Crystal  Method  Remark  Electron barrier [eV]
amorphous Tm0.8Y0.2O1.5 on monolayer WS2  ML-r²SCAN with hybrid band edges  a learned potential made the glass; this method failed a lab check; 4f levels left out  2.98
Zr<sub>0.9</sub>Tb<sub>0.1</sub>O<sub>1.95</sub> gate dielectric on InAs  ML-r²SCAN with hybrid band edges  a learned potential made the glass; this method failed a lab check; 4f levels left out  2.91
Al<sub>0.8</sub>Mg<sub>0.2</sub>O<sub>1.4</sub> gate dielectric on 4H-SiC  ML-r²SCAN with hybrid band edges  a learned potential made the glass; this method failed a lab check  0.84
amorphous Al0.7La0.3O1.5 on GaN  ML-r²SCAN with hybrid band edges  a learned potential made the glass; this method failed a lab check  2.28
Sr<sub>0.8</sub>Zr<sub>0.2</sub>O<sub>1.2</sub> gate dielectric on 4H-SiC  ML-r²SCAN with hybrid band edges  a learned potential made the glass; this method failed a lab check  -0.40
Ge<sub>0.9</sub>Dy<sub>0.1</sub>O<sub>1.95</sub> gate dielectric on SiGe  ML-r²SCAN with hybrid band edges  a learned potential made the glass; this method failed a lab check; 4f levels left out  0.84
Ga<sub>0.9</sub>Y<sub>0.1</sub>O<sub>1.5</sub> gate dielectric on GaN  ML-r²SCAN with hybrid band edges  a learned potential made the glass; this method failed a lab check  0.49
Ti<sub>0.8</sub>Zr<sub>0.2</sub>O<sub>2</sub> gate dielectric on 4H-SiC  ML-r²SCAN with hybrid band edges  a learned potential made the glass; this method failed a lab check  -0.36
amorphous Ta0.9Sc0.1O2.4 on GaN  ML-r²SCAN with hybrid band edges  a learned potential made the glass; this method failed a lab check  1.34
In<sub>0.7</sub>Ti<sub>0.3</sub>ON<sub>0.43</sub> gate dielectric on GaN  ML-r²SCAN with hybrid band edges  a learned potential made the glass; this method failed a lab check  -0.93
La<sub>0.9</sub>Y<sub>0.1</sub>O<sub>1.5</sub> gate dielectric on GaN  ML-r²SCAN with hybrid band edges  a learned potential made the glass; this method failed a lab check  1.67
amorphous Mg0.8Nb0.2O1.11N0.12 on monolayer WSe2  ML-r²SCAN with hybrid band edges  a learned potential made the glass; this method failed a lab check  1.99